Sr4RuTaO8 (Cmmm), (010) surface plane; ML-DFT (r2SCAN); ionization energy 2.09 eV
CaGa2ThO6 (Pmc21), (010) surface plane; ML-DFT (r2SCAN); surface energy γ 1.30 J/m^2